Ba4Mn3O10 in Fmm2, C on O's site by ML-hybrid DFT (HSE06) (remark: further charges may be stable) → donor level (0/+) above E$_v$ 2.34 eV
K2LiGaAs2 in Cmce by ML-DFT (r2SCAN) → orientation-averaged linear expansion coefficient α(300 K) 22.7 10⁻⁶/K